Within ML-r²SCAN on a learned potential's paths, Ca vacancy migration in CaSi$_{2}$O$_{5}$ in Cmce (ion charge: 2, path: the easiest) is found to have a migration barrier of 2.9 eV.
TiSn$_{15}$F$_{64}$ (titanium tin fluoride) in P1 was studied in ML-HSE06, where its predicted band gap equals 5.7 eV.
the Si$_{0.8125}$Ge$_{0.1875}$/ZnSe$_{0.75}$Te$_{0.25}$ interface, coherently strained to (110)-oriented In$_{0.75}$Ga$_{0.25}$P was studied in ML-HSE06 + SOC (remark: this method failed a lab check), where its electron barrier from the first layer into the second equals 0.4 eV.
Ra$_{3}$CoTa$_{2}$O$_{9}$ (radium cobalt tantalum oxide) in Pbcm was studied in ML-r²SCAN+U, where its hole mass equals 8 m_e.
Within ML-r²SCAN+rVV10, YMgInTe$_{3}$ (yttrium magnesium indium telluride) in Cmcm is found to have a shear modulus of 13 GPa.
Within ML-r²SCAN, CoPd in R-3c is found to have a formation energy of 0.1 eV per atom.
Within ML-HSE06 + SOC, the In$_{0.4375}$Ga$_{0.5625}$As/GaAs interface, coherently strained to (001)-oriented Si (remark: this method failed a lab check) is found to have a hole barrier from the first layer into the second of 0.2 eV.
the V(110)–ZrSiO$_{4}$(100) interface was studied in ML-r²SCAN+rVV10 with HSE06 band edges, where its electron barrier equals 1.8 eV.
Within ML-r²SCAN, intermetallic Ca$_{3}$Co$_{7}$Au$_{2}$ in R$\bar{3}$m is found to have a plasma frequency of 3.3 eV.
Within ML-r²SCAN+U+rVV10, InVTe$_{2}$O$_{8}$ in P2$_{1}$/c is found to have a shear modulus of 31 GPa.
the Cu(111)–Cu$_{2}$O(111) interface was studied in ML-r²SCAN+rVV10 with HSE06 band edges, where its electron barrier equals 1.0 eV.
Y2RuO5 in P63/mmc was studied in ML-HSE06, where its predicted band gap equals 1.6 eV.
Within ML-HSE06 + SOC, the AlP$_{0.75}$Sb$_{0.25}$/Si$_{0.6875}$Ge$_{0.1875}$Sn$_{0.125}$ interface, coherently strained to (001)-oriented Si (remark: this method failed a lab check) is found to have a hole barrier from the first layer into the second of -0.5 eV.
Within ML-HSE06, Mg$_{5}$Bi$_{2}$S$_{8}$ (magnesium bismuth sulfide) in P4/m is found to have a predicted band gap of 1.8 eV.
Within ML-r²SCAN+D3, glassy gallium-silicon-selenium (24 at.% Ga, 12 at.% Si and 64 at.% Se) (remark: a learned potential made the glass) is found to have a formation energy of -0.5 eV/atom.
The gold–ruthenium anti-site defect pair in intermetallic Cu$_{2}$RuAu in P4/mmm (charge: 0) was studied in ML-r²SCAN, where its energy to exchange two nearby atoms equals 0.2 eV.